Surrogate-model predictions

hexagonal NiAs(10-10) grown on cubic Co2MnSn(110) | ML-predicted r²SCAN+rVV10 | work of separation: 2.28 J/m²
tetragonal Ba2CaWO6(110) grown on tetragonal ZnIn2Te4(001) | ML-predicted r²SCAN+rVV10 | work of separation: 0.85 J/m²
Al-terminated Ta2AlC(0001)–Ga(010) interface | ML-predicted r²SCAN+rVV10 (remark: this method has passed no lab check, and failed one on pairs that react) | work of separation: 2.36 J/m²
Fd-3m LiZn(100) on Fd-3m PrMg2(110) | ML-predicted r²SCAN+rVV10 | work of separation: 1.67 J/m²
cubic NdHg(100) grown on cubic ScS(100) | ML-predicted r²SCAN+rVV10 | work of separation: 1.81 J/m²
Fm-3m Pt(111) on Pm-3m Ti3AlC(100) | ML-predicted r²SCAN+rVV10 | work of separation: 5.33 J/m²
hexagonal Y5Ge3(0001) grown on cubic PdAs2(111) | ML-predicted r²SCAN+rVV10 | work of separation: 3.16 J/m²
Pnnm CrB4(100) on P21/m ZrS3(001) | ML-predicted r²SCAN+rVV10 (remark: this method failed a lab check: work of separation) | work of separation: 2.59 J/m²
Sr(111) on ZrO2-ended BaZrO3(001) (cubic perovskite structure) | ML-predicted r²SCAN+rVV10 (remark: this method failed a lab check: a work of adhesion's change between two substrates) | work of separation: 1.18 J/m²
cubic YIr2(110) grown on cubic CdSe(110) | ML-predicted r²SCAN+rVV10 (remark: this method failed a lab check: work of separation) | work of separation: 2 J/m²
Al-terminated Ti2AlN(0001)–Hf(0001) interface | ML-predicted r²SCAN+rVV10 (remark: this method has passed no lab check, and failed one on pairs that react) | work of separation: 3.61 J/m²
cubic SrMg(100) grown on orthorhombic WTe2(001) | ML-predicted r²SCAN+rVV10 | work of separation: 1.17 J/m²
trigonal La2O2Se(0001) grown on tetragonal Ba2PbO4(112) | ML-predicted r²SCAN+rVV10 | work of separation: 1.15 J/m²
cubic Ag(111) grown on tetragonal LaOBr(001) | ML-predicted r²SCAN+rVV10 (remark: this method failed a lab check: work of separation) | work of separation: 0.38 J/m²
cubic NbIr3(111) grown on cubic Mg2Sn(111) | ML-predicted r²SCAN+rVV10 (remark: this method failed a lab check: work of separation) | work of separation: 2.43 J/m²
P4/mmm MnIr(101) on F-43m BAs(110) | ML-predicted r²SCAN+rVV10 (remark: this method failed a lab check: work of separation) | work of separation: 2.56 J/m²
hexagonal Ti(10-11) grown on tetragonal TiGa3(112) | ML-predicted r²SCAN+rVV10 | work of separation: 3.68 J/m²
cubic NbN(100) grown on trigonal Ag2F(01-11) | ML-predicted r²SCAN+rVV10 | work of separation: 2.16 J/m²
R-3m Y2C(10-14) on Fd-3m LiGa(111) | ML-predicted r²SCAN+rVV10 | work of separation: 1.42 J/m²
orthorhombic LaAsTe(001) grown on rhombohedral BiI3(0001) | ML-predicted r²SCAN+rVV10 | work of separation: 0.35 J/m²
Fddd TiGe2(010) on C2/m In2Ge2O7(010) | ML-predicted r²SCAN+rVV10 (remark: this method failed a lab check: work of separation) | work of separation: 1.54 J/m²
cubic ScB12(111) grown on cubic LaMg3(111) | ML-predicted r²SCAN+rVV10 | work of separation: 4.24 J/m²
Pm-3m CsHgF3(100) on P63/mmc GaSe(0001) | ML-predicted r²SCAN+rVV10 | work of separation: 0.39 J/m²
Cu2O(111)–Na(110) interface | ML-predicted r²SCAN+rVV10 (remark: this method failed a lab check: a work of adhesion's change between two substrates) | work of separation: 1.25 J/m²
cubic Pb(111) grown on tetragonal ZnF2(101) | ML-predicted r²SCAN+rVV10 (remark: this method failed a lab check: work of separation) | work of separation: 0.51 J/m²
cubic InAs(100) grown on cubic CdS(110) | ML-predicted r²SCAN+rVV10 | work of separation: 0.73 J/m²
Fm-3m ZrN(100) on Pm-3n Mo3Ga(100) | ML-predicted r²SCAN+rVV10 | work of separation: 2.98 J/m²
orthorhombic WTe2(001) grown on cubic HoNiSb(110) | ML-predicted r²SCAN+rVV10 (remark: this method failed a lab check: work of separation) | work of separation: 0.85 J/m²
orthorhombic TaIrTe4(001) grown on cubic Al(110) | ML-predicted r²SCAN+rVV10 | work of separation: 0.57 J/m²
cubic YPt2(111) grown on cubic Pd3Sn(100) | ML-predicted r²SCAN+rVV10 | work of separation: 3.87 J/m²
Fm-3m RbBr(100) on R-3m Ba3V2O8(0001) | ML-predicted r²SCAN+rVV10 | work of separation: 0.42 J/m²
hexagonal CoSn(0001) grown on cubic TmTl(111) | ML-predicted r²SCAN+rVV10 | work of separation: 3.03 J/m²